Estimates, from a fitted model

# ML-estimated atomic volume [Å^3]; ML-estimated bulk modulus [gigapascals]; ML-estimated temperature of fusion [K]; ML-estimated formation enthalpy per atom [eV/atom]
Fe1 Si1 Zn1 12.76, 130, 1200, -0.23
Co2 P1 Te2 18.37, 66, 1200, -0.30
TlH₂C₆S₄I₄As₂ 24.1, 11, 560, 0.12
Nd4 Ni4 O15 Ta2 11.99, 160, 2100, -2.82
Se3 Y1 Zn1 (space group P2₁/c, #14) 24.7, 51, 1400, -1.45
Rb₀.₉₃Co₀.₆V₁.₄F₆ 14.22, 56, 1200, -3.04
TlSnS2 25.9, 26, 850, -0.46
Bi2 S1 Se2 (space group R3m, #160) 27.5, 45, 980, -0.31
Rb2MgAlF7 14.15, 57, 1200, -3.66
Ca1 Cd3 Pt2 (space group P6/mmm, #191) 20.8, 90, 1300, -0.56
B5 Ba2 Br1 O9 13.35, 58, 1400, -2.88
As2 H4 O9 Zn2 (space group P2₁/c, #14) 10.75, 52, 840, -1.44
Cs1 Ge1 Na1 Se3 (space group P2₁/c, #14) 32.5, 16, 820, -0.98
F8 I1 Sb1 16.35, 14, 410, -1.94
La2 Na3 O6 Sm1 15.66, 80, 2000, -2.97
KNa2P3H6O12 11.28, 32, 750, -2.01